{"formula": "Rb16RePt7C14N2", "sg": "Pnma", "case": "(210) surface, from the bulk band edges", "xc": "ML-HSE06 hybrid DFT", "ionization energy [eV]": 2.8}
{"formula": "interface of AgTaO3 with SrZr0.25Sn0.75O3, strained to LaAl0.25Sc0.75O3 (001)", "xc": "an ML model of a dielectric-dependent hybrid + spin-orbit coupling", "remark": "this method failed a lab check", "electron barrier from the first layer into the second [eV]": 1.1}